Crystal & Space group & Case & Theory & Remark & Result \\
\hline
CuAlTeO$_6$ & P4$_2$nm & (110)-oriented surface, from the bulk band edges & ML-r2SCAN meta-GGA & - & IP 7.8 eV \\
amorphous Si$_{33}$Sb$_{67}$ (at.%) & - & - & ML-r2SCAN meta-GGA & a learned potential made the glass & static dielectric constant 26 \\
BeSnP$_2$ & Pna2$_1$ & (100)-oriented surface & ML-r2SCAN meta-GGA & - & IP 5.4 eV \\
Ni3Rh on amorphous HfSiO4 & - & - & ML-r2SCAN meta-GGA & a learned potential made the glass & W$_{sep}$ (unrelaxed) 1.1 J m-2 \\
Dy$_2$Cu$_2$Hg$_2$GeO$_9$ & P-1 & - & ML-DD-RSH-CAM with spin-orbit coupling & 4f levels left out & estimated energy gap 4.0 eV \\
CoGa contact to BAs(001) & - & - & ML-r2SCAN meta-GGA & - & γ$_{int}$ 0.9 J m-2 \\
CaNi$_4$Sn$_{12}$ & Cm & - & ML-r2SCAN meta-GGA & - & plasma frequency ω$_p$ 3.6 eV \\
amorphous Ge$_{19}$As$_8$Te$_{42}$S$_{31}$ (at.%) & - & - & ML-r²SCAN with HSE06's shift & a learned potential made the glass; this method failed a lab check & estimated Tauc gap energy E$_T$ 0.9 eV \\
Si$_5$In$_4$ & P6$_3$/mcm & - & ML-r²SCAN, quasi-harmonic to first order & - & mean linear thermal expansion coefficient at room temperature from r2SCAN 12 ppm/K \\
Sr2PrIn3SnO10 & Iba2, no. 45 & - & ML-HSE06 hybrid DFT & - & high-frequency dielectric constant ε$_∞$ 3.8 \\
InGa2N3 & Cmc21 & interstitial H & ML-r²SCAN with HSE06 band edges & further charges may be stable & (1+/0) donor level above the valence band 2.2 eV \\
Ba$_2$Pd$_2$In & C2/c & - & ML-r²SCAN, quasi-harmonic to first order & - & mean linear thermal expansion coefficient at room temperature from r2SCAN 16 ppm/K \\
Zr$_3$H$_4$Bi$_4$ & P-1 & - & ML-HSE06 hybrid DFT & - & estimated energy gap 0.0 eV \\
C$_{11}$H$_{10}$CuN$_4$O$_5$ & P-1 & - & ML-r²SCAN and PBEsol+U & - & ε$_s$ 4.6 \\
interface between Pb(111) and Mo-terminated SrMoO$_3$(001) & - & - & ML-r²SCAN+rVV10 & this method failed a lab check & work of separation 1.0 J m-2 \\
Mg$_8$Hg$_3$PdS$_{12}$ & P1 & - & ML-r2SCAN meta-GGA & - & K$_0$ 57 GPa \\